Rough figures, taken from calculations and perturbed at random

formula, symmetry, system, functional, ε(-/0) − E_v [eV]
o-HfO₂, "Pca2₁, orthorhombic", Ti_{Hf}-F_{O} pair, approximate HSE06 hybrid DFT, 4.28
GaN, -, V_{N}-V_{Ga} pair, approximate HSE06 hybrid DFT, 1.45